compound; space group; case; method; surface energy [J/m²]
tetragonal As₂B₃Br₃; I4/mcm; (001) slab; ML-r2SCAN+rVV10; 0.14